Estimated by a model fitted to DFT

ML-predicted r2SCAN+rVV10 predicts that cubic Ta(110) grown on tetragonal TaMoN(001) has a work of separation of 3.05 J/m^2.